* monoclinic Mn3Zn6Ga2BiPd8 (space group C2/m): ML-r2SCAN permittivity at 633 nm (ε1) -7